Surrogate-model predictions

ZnTe (space group F-43m), Ge on Zn's site next to interstitial K
functional: ML-estimated HSE06
binding energy (positive if they attract) (Ge_Zn(+2) + K_i(+1) → Ge_Zn–K_i(+3)): -0.6 eV

cubic scandium sesquioxide (space group Ia-3, #206), complex formed by beryllium at the scandium position and a scandium interstitial
functional: estimated HSE06
remark: shallow levels aren't counted
transition level above valence band (+1/0): 4.73 eV

wurtzite ZnO (space group P63mc), Li on Zn's site next to interstitial Co
functional: estimated HSE06
binding energy (positive if they attract) (between neutral defects): 3.31 eV

HfSiO4 (space group I41/amd), Se migration by the interstitial mechanism, zircon-type, charge -2
functional: ML-r2SCAN
migration barrier: 0.47 eV

ordered Hf0.5Zr0.5O2 (space group Pc, #7), complex formed by lithium at the zirconium position and yttrium at the hafnium position, chemically ordered alloy
functional: ML-predicted HSE06
binding energy (positive if they attract) (between neutral defects): 1.18 eV

theta-aluminum(III) oxide, complex formed by arsenic at the oxygen position and hafnium at the aluminum position
functional: estimated HSE06
remark: shallow levels aren't counted
transition level above valence band (-1/-2): 6.06 eV

zinc-blende Si0.5Ge0.5, complex formed by boron at the silicon position and the nitrogen interstitial, chemically ordered alloy
functional: surrogate HSE06
remark: shallow levels aren't counted
transition level below conduction band (0/-1): 0.43 eV

anatase titanium(IV) oxide, complex formed by yttrium at the titanium position and the carbon interstitial
functional: ML-HSE06
remark: shallow levels aren't counted
transition level above valence band (-1/-2): 3.63 eV

zinc monoselenide, complex formed by gallium at the zinc position and lithium at the zinc position
functional: ML-HSE06
binding energy (positive if they attract) (Ga_Zn(+1) + Li_Zn(-1) → Ga_Zn–Li_Zn(0)): 0.44 eV

gallium mononitride, complex formed by molybdenum at the gallium position and a gallium-site vacancy
functional: ML-predicted HSE06
binding energy (positive if they attract) (Mo_Ga(+1) + v_Ga(-3) → Mo_Ga–v_Ga(-2)): 1.98 eV

α-quartz silicon(IV) oxide (space group P3_221, #154), complex formed by beryllium at the silicon position and fluorine at the oxygen position
functional: ML-estimated HSE06
remark: shallow levels aren't counted
transition level below conduction band (0/-1): 6.26 eV

beta-trisilicon tetranitride, complex formed by silicon on the nitrogen site and strontium at the silicon position
functional: surrogate HSE06
binding energy (positive if they attract) (Si_N(+1) + Sr_Si(-1) → Si_N–Sr_Si(0)): 2.92 eV

4H-carborundum, complex formed by magnesium at the silicon position and the copper interstitial
functional: ML-estimated HSE06
binding energy (positive if they attract) (Mg_Si(0) + Cu_i(+1) → Mg_Si–Cu_i(+1)): 0.92 eV

cadmium(II) telluride, complex formed by chlorine at the tellurium position and tin at the cadmium position
functional: ML-estimated HSE06
binding energy (positive if they attract) (Cl_Te(+1) + Sn_Cd(0) → Cl_Te–Sn_Cd(+1)): 0.67 eV

wurtzite beryllium monoxide (space group P6_3mc, #186), complex formed by fluorine at the oxygen position and zirconium at the beryllium position
functional: surrogate HSE06
binding energy (positive if they attract) (F_O(-3) + Zr_Be(-2) → F_O–Zr_Be(-5)): 2.55 eV

CaF2 (space group Fm-3m), Ga on Ca's site next to interstitial Cr
functional: surrogate HSE06
remark: shallow levels aren't counted
transition level above valence band (0/-1): 7.24 eV